Output of a DFT surrogate for real and hypothetical materials (not simulated directly).

Ra₆SnNb₄O₁₈ (No. 166) / ML-r2SCAN / electronic permittivity 4.54
La₃ScO₆ (No. 36) / ML-r2SCAN / bulk modulus 116 GPa
Li₂CuSbSe₄ (No. 121), (301) slab / an ML model of the study of adsorption in HSE06+D4 (starting from r2SCAN's structures) / adsorption energy of H by HSE06+D4 -0.20 eV
TaBAs (No. 186) / ML-r2SCAN / estimated band gap 0.00 eV
CaSn₄Te₂ (No. 164), (101̄0) slab / ML-PBEsol / surface energy 0.52 J/m2
Ba₂MgBi₆Sb₆O₂₇ (No. 71), (011) slab / ML-r2SCAN / surface energy 1.01 J/m2
Bi₃CoO₆ (No. 36) / ML-HSE06 / estimated band gap 2.50 eV
Sc₅ZnAl₄ (No. 123) / ML-r2SCAN / estimated band gap 0.00 eV
CdTaS₃F (No. 11) / ML-r2SCAN / estimated band gap 1.38 eV
B1 MgO(100) with a monoclinic XeF₄(100) overlayer / ML-r2SCAN+rVV10 with HSE06 band edges / valence offset (film less substrate) -2.46 eV
SnO (No. 186) / ML-r2SCAN / static dielectric constant 10.1
SrCa₃Sn₂ (No. 26), Caᵢ / ML-r2SCAN with HSE06 band edges (remark: further charges may be stable) / transition level above valence band (+1/0) 0.56 eV
SiO₂(001) [P4₁2₁2] covered by tetragonal ZrH₂(112) / ML-r2SCAN+rVV10 (remark: this method failed a lab check) / work of separation 2.23 J/m²
C₂₄H₃₀NiP₄O₁₀Se₂ (No. 5) / ML-r2SCAN+rVV10 / electron effective mass 16.2 m_e
NaCaPO₄ (No. 62), (110) slab, from the bulk band edges / ML-HSE06 / ionization potential 7.69 eV
GaB8Se (P3m1), (11-20) surface / ML-r2SCAN / surface energy 2.13 J/m2